# ML estimates for known or invented materials (not calculations)

Calculations on a SrxCa1−xTiO3 (x = 0.5)/SrSnO3 heterostructure on NaNbO3(001) with an ML model of a dielectric-dependent hybrid+SOC (remark: this method failed a lab check) yield an electron barrier from the first layer into the second of 0.19 eV.
With an ML model of a dielectric-dependent hybrid+SOC, we obtain for AgNbO3/YInO3 on SrTiO3(001) (remark: this method failed a lab check) an electron barrier from the first layer into the second of 2.05 eV.
Calculations on CaZr0.5Hf0.5O3/LaSc0.25Lu0.75O3 on SrSnO3(001) with an ML model of a dielectric-dependent hybrid+SOC (remark: this method failed a lab check) yield an electron barrier from the first layer into the second of 0.97 eV.
With an ML model of a dielectric-dependent hybrid+SOC, we obtain for a KTaO3/KxAg1−xNbO3 (x = 0.5) heterostructure on Sr0.5Pb0.5Sn0.25Ti0.75O3(001) (remark: this method failed a lab check) an electron barrier from the first layer into the second of -0.58 eV.